Surrogate-model predictions

Q: What does ML-estimated r2SCAN+rVV10 give for CrSi2-type TaGe₂ (0001) grown on body-centered cubic Li (111)?
A: The work of separation per unit area is 2.07 J/m².

Task: estimate the ML-estimated r2SCAN+rVV10 result for P-421m BaS3(101) on F-43m GaAs(111)B.
Answer: work of separation per unit area 0.9 J/m²

Task: estimate the ML-estimated r2SCAN+rVV10 result for cubic CdS (110) grown on cubic ZnAl₂O₄ (110).
Answer: work of separation per unit area 0.99 J/m²

Q: What does ML-estimated r2SCAN+rVV10 give for body-centered cubic Nb (110) grown on cubic HoTl (111)?
A: The work of separation per unit area is 2.72 J/m².